Note: every value here is a machine-learned estimate of the named method's result; none was calculated or measured. Some random noise has been added.

Note that the estimated r2SCAN minimum segregation energy (interface minus semiconductor interior, at the most favourable site) for the AuCu3/SiGe(001) heterointerface hosting the Nb_i defect (remark: an idealized interface) is -1.5 eV.
The short answer is that the estimated r²SCAN+rVV10 relaxed work of separation (cost per unit area of detaching the film, with the impurity on the more favourable face) for the interface between Au(001) and CaMoO4(001) containing 9.2 atoms of S per square nanometre (remark: this method failed a lab check: a work of adhesion's change between two substrates) is about 0.5 J/m2.
For the binding energy Eb (energy released on pairing) for neutral pair from neutral constituents of the barium–beryllium complex (Ba_Si–Be_Si) in Si, estimated HSE06 yields 2.38 eV.
[estimated r2SCAN] The segregation energy (best interface site versus semiconductor bulk, negative values favour pile-up) for Er5Si3 (Mn5Si3 type) on Ge(111) with a substitutional N atom at the interface (remark: an idealized interface) is -4.17 eV.
Here the bulk-to-interface segregation energy for one F atom in an interstitial position at the junction of Zr5Ge3 and SiGe(110) (remark: an idealized interface) is given by estimated r2SCAN as about -1.7 eV.
For the complex formed when interstitial Li joins a complex of one vacancy and four N on adjoining lattice sites in diamond cubic Si (Fd-3m), we find the estimated HSE06 attachment energy (one extra neutral interstitial joining a neutral cluster, positive if bound) to be 1.71 eV.
The estimated HSE06 E_b (neutral defects, > 0 is attractive) for substitutional manganese next to boron in an interstitial position in cubic diamond (C) is 5.3 eV.
In this work, the dopant segregation energy for substitutional Be on the Si site at the SiGe(001) face beneath a layer of La0.9Ga0.1O1.5 (remark: an idealized interface; a learned potential made the glass) at the estimated r2SCAN level is -0.4 eV.
Applied to the Ti_i defect sitting between the Os film and the Si(110) surface (remark: an idealized interface), estimated r2SCAN gives the energy of segregation (dopant at the optimal interface site minus dopant in the semiconductor) as about -2.09 eV.
Estimated separation energy per unit area (after relaxation, impurity kept on the side that minimizes the energy) for WB(112) covered first with 6.5e14 Cr atoms per square centimetre and then with Cr(110) (remark: not checked against measurements) (estimated r2SCAN): about 4.2 J/m2.
[estimated HSE06] The binding energy (positive if they attract) (between neutral defects) for a lanthanum–gallium defect pair (LaGe–GaSi) in zinc-blende Si₀.₅Ge₀.₅ (F4̄3m, no. 216, ordered alloy) is about 1.07 eV.
For reference, the estimated r2SCAN work of separation for Au(001) in contact with rutile-type GeO2(100) across an interface containing C at a dose of 2.6e14 cm^-2 (remark: not checked against measurements) is 0.09 J/m2.
The entry for the complex formed by arsenic replacing oxygen and lanthanum replacing scandium in C-type scandium oxide records the estimated HSE06 complex binding energy (neutral pair from neutral constituents, energy cost of separating the pair) as about -0.3 eV.
